Within ML-DFT-r2SCAN, Ni8In3GaN2 (P21/m) is found to have a hydrostatic bulk modulus of 162 GPa. Within ML-DFT-r2SCAN, tetragonal intermetallic Nb2Mo3 (I4/mmm) is found to have a reflectance (650 nm) of 61 %. monoclinic Zr4ZnAlC2 (zirconium zinc aluminum carbide) (Cm) was studied in ML-DFT-r2SCAN, where its mean sound speed equals 3.9 km/s. Within ML-r2SCAN+rVV10, orthorhombic rubidium monophosphide (RbP) (P212121) is found to have an electron density of states mass of 0.7 m_e.